Estimates for ideal, clean interfaces

C2/m NbAs2(20-1) on C2/m MgMoO4(110) | surrogate r2SCAN+rVV10 (remark: this method failed a lab check: work of separation) | work of separation 0.41 J/m^2
CuAu(101) on OsB2(210) (ruthenium diboride structure) | surrogate r2SCAN+rVV10 (remark: this method has passed no lab check, and failed one on pairs that react) | work of separation 2.72 J/m^2
rhombohedral RbLuO2(10-14) with a rhombohedral CaGa2As2(10-14) overlayer | surrogate r2SCAN+rVV10 | work of separation 0.74 J/m^2
Fm-3m Pt(111) on Pm-3n Cr3Si(100) | surrogate r2SCAN+rVV10 | work of separation 4.92 J/m^2
body-centered cubic V(100) with a cubic Ti2C(100) overlayer | surrogate r2SCAN+rVV10 | work of separation 4.94 J/m^2
cubic YN(100) with an oP10-CrB4(101) overlayer | surrogate r2SCAN+rVV10 (remark: this method failed a lab check: work of separation) | work of separation 1.66 J/m^2
tetragonal TiGa3(001) with a body-centered cubic W(111) overlayer | surrogate r2SCAN+rVV10 | work of separation 4.42 J/m^2
ζ-Fe2N-type W2C(101) with a hexagonal Zn(0001) overlayer | surrogate r2SCAN+rVV10 | work of separation 3.03 J/m^2
CuAu-type NbIr(101) with an oP10-CrB4(001) overlayer | surrogate r2SCAN+rVV10 | work of separation 5.01 J/m^2
P63/mmc La(0001) on Fm-3m Ir(100) | surrogate r2SCAN+rVV10 | work of separation 4.77 J/m^2
TiO2(100) (P42/mnm) with a D03 LaMg3(111) overlayer | surrogate r2SCAN+rVV10 (remark: this method failed a lab check: work of separation) | work of separation 1.95 J/m^2
rhombohedral RbHoSe2(0001) with a hexagonal LiO(11-20) overlayer | surrogate r2SCAN+rVV10 | work of separation 0.46 J/m^2
trigonal Te(10-10) with a trigonal GeO2(10-11) overlayer | surrogate r2SCAN+rVV10 | work of separation 0.68 J/m^2
orthorhombic CaBr2(010) with a tetragonal Ba2ZnN2(110) overlayer | surrogate r2SCAN+rVV10 | work of separation 0.62 J/m^2
cubic FeNi3(111) with a hexagonal NbB2(10-11) overlayer | surrogate r2SCAN+rVV10 | work of separation 4.27 J/m^2
rhombohedral B(01-12) with an orthorhombic GeS(001) overlayer | surrogate r2SCAN+rVV10 | work of separation 2.06 J/m^2
rhombohedral CuAlO2(11-20) with a tetragonal Hf2Si(001) overlayer | surrogate r2SCAN+rVV10 (remark: this method failed a lab check: work of separation) | work of separation 2.3 J/m^2
I4/mcm RbN3(001) on F-43m CuI(110) | surrogate r2SCAN+rVV10 | work of separation 0.46 J/m^2
cubic NaBr(110) with a cubic Fe(110) overlayer | surrogate r2SCAN+rVV10 (remark: this method failed a lab check: work of separation) | work of separation 0.58 J/m^2
P63/mmc Tb(10-11) on Fm-3m ZrN(100) | surrogate r2SCAN+rVV10 | work of separation 2.18 J/m^2
B1 ErAs(100) with a hexagonal Pt2Si3(0001) overlayer | surrogate r2SCAN+rVV10 | work of separation 1.66 J/m^2
P4/mmm MnPt(001) on I4/m Ti4O5(001) | surrogate r2SCAN+rVV10 | work of separation 2.3 J/m^2
cubic NaCl(110) with a cubic ZrRh3(111) overlayer | surrogate r2SCAN+rVV10 (remark: this method failed a lab check: work of separation) | work of separation 0.83 J/m^2
tetragonal InGaP2(112) [zincblende (110)] with a cubic ScPd3(110) overlayer | surrogate r2SCAN+rVV10 (remark: this method failed a lab check: work of separation) | work of separation 2.42 J/m^2